Q: What does ML-r2SCAN+rVV10 with HSE06 band edges give for Rh_Cd in Mg2Cd3Se5 (I-4m2, #119) (in the growth that favours it most) (remark: further charges may be stable)?
A: The formation energy with Fermi level in mid gap is 1.60 eV.

Task: estimate the ML-r2SCAN with HSE06 band edges result for Na_Mg in Ba2Mg(BO3)2 (R-3m, #166) (in the growth that favours it most) (remark: further charges may be stable).
Answer: formation energy with Fermi level in mid gap -1.23 eV

Task: estimate the ML-r2SCAN with HSE06 band edges result for Ga_Si in GeSi (F-43m, #216) (in the growth that favours it most) (remark: further charges may be stable).
Answer: formation energy with Fermi level in mid gap 0.01 eV

Q: What does ML-r2SCAN with HSE06 band edges give for F_O in yttrium orthoscandate (Ibca, #73) (in the growth that favours it most) (remark: further charges may be stable)?
A: The formation energy with Fermi level in mid gap is -1.50 eV.

Task: estimate the ML-r2SCAN with HSE06 band edges result for Li_Zn in BaLa2ZnS5 (I4/mcm, #140) (in the growth that favours it most) (remark: further charges may be stable).
Answer: formation energy with Fermi level in mid gap -0.15 eV

Task: estimate the ML model of the study of a defect (r2SCAN, against HSE06's band edges) result for interstitial H in B4C (Cm) (remark: further charges may be stable).
Answer: defect's formation energy in mid-gap, under the growth that favours it 2.37 eV

Q: What does ML-r2SCAN with HSE06 band edges give for Mo_Bi in K5BiMo4O16 (C2/c, #15) (in the growth that favours it most) (remark: further charges may be stable)?
A: The formation energy with Fermi level in mid gap is 0.61 eV.

Q: What does ML-r2SCAN with HSE06 band edges give for V_Ba in dibarium germanate (Fddd, #70) (in the growth that favours it most) (remark: further charges may be stable)?
A: The formation energy with Fermi level in mid gap is 1.00 eV.

Task: estimate the ML-r2SCAN with HSE06 band edges result for V_Te in Cu2Al2TeSe3 (C2, #5) (in the growth that favours it most) (remark: further charges may be stable).
Answer: formation energy with Fermi level in mid gap 2.68 eV

Q: What does ML-r2SCAN+rVV10 with HSE06 band edges give for V_Sb in ZnTiSbAs (Cc, #9) (in the growth that favours it most) (remark: further charges may be stable)?
A: The formation energy with Fermi level in mid gap is 2.33 eV.

Task: estimate the ML-r2SCAN with HSE06 band edges result for S_Se in K2MgSiSeS3 (Cm, #8) (in the growth that favours it most) (remark: further charges may be stable).
Answer: formation energy with Fermi level in mid gap -0.10 eV

Task: estimate the ML model of the study of a defect (r2SCAN, against HSE06's band edges) result for Ni_Ga in gallium monophosphide (P6_3mc, #186) (remark: further charges may be stable).
Answer: defect's formation energy in mid-gap, under the growth that favours it 1.18 eV

Q: What does ML-r2SCAN+rVV10 with HSE06 band edges give for Mg_i in magnesium monosulfide (P6_3mc, #186) (in the growth that favours it most) (remark: further charges may be stable)?
A: The formation energy with Fermi level in mid gap is 0.45 eV.

Task: estimate the ML-r2SCAN with HSE06 band edges result for Al_Si in MgCdSi2P4 (I-4, #82) (in the growth that favours it most) (remark: further charges may be stable).
Answer: formation energy with Fermi level in mid gap 0.57 eV

Q: What does ML-r2SCAN with HSE06 band edges give for N_O in monocalcium dialuminate (C2/c, #15) (in the growth that favours it most) (remark: further charges may be stable)?
A: The formation energy with Fermi level in mid gap is 1.81 eV.

Q: What does ML-r2SCAN with HSE06 band edges give for P_i in In15P9S10 (Pmm2, #25) (in the growth that favours it most) (remark: further charges may be stable)?
A: The formation energy with Fermi level in mid gap is 1.59 eV.

Q: What does ML-r2SCAN with HSE06 band edges give for Ba_Zn in BaZnS2 (P-4m2, #115) (in the growth that favours it most) (remark: further charges may be stable)?
A: The formation energy with Fermi level in mid gap is 1.75 eV.

Q: What does ML-r2SCAN with HSE06 band edges give for Sb_Mg in columbite-type magnesium metaniobate (in the growth that favours it most) (remark: further charges may be stable)?
A: The formation energy with Fermi level in mid gap is -1.16 eV.

Q: What does ML-r2SCAN with HSE06 band edges give for interstitial Ag in LiSnCoO4 (I-4) (in the growth that favours it most) (remark: further charges may be stable)?
A: The formation energy with Fermi level in mid gap is 1.22 eV.

Q: What does an ML model of the study of a defect (r2SCAN, against HSE06's band edges, with one trapped carrier's self-interaction removed) give for Ca on Cr's site in CrAgBr2I2 (Cmmm) (remark: further charges may be stable)?
A: The defect's formation energy in mid-gap, under the growth that favours it is 1.06 eV.

Q: What does an ML model of the study of a defect (r2SCAN, against HSE06's band edges) give for H_i in dilithium selenide (Fm-3m, #225) (remark: further charges may be stable)?
A: The defect's formation energy in mid-gap, under the growth that favours it is 2.32 eV.

Q: What does ML-r2SCAN with HSE06 band edges give for V_Sc in ZnScNb2N5 (Cmcm, #63) (in the growth that favours it most) (remark: further charges may be stable)?
A: The formation energy with Fermi level in mid gap is 4.07 eV.

Task: estimate the ML-r2SCAN with HSE06 band edges result for Al_Hg in LiHg2AlS4 (I-42m, #121) (in the growth that favours it most) (remark: further charges may be stable).
Answer: formation energy with Fermi level in mid gap -0.37 eV

Task: estimate the ML-r2SCAN with HSE06 band edges result for Cu_K in K7BaLu2B15O30 (R32, #155) (in the growth that favours it most) (remark: further charges may be stable).
Answer: formation energy with Fermi level in mid gap 1.29 eV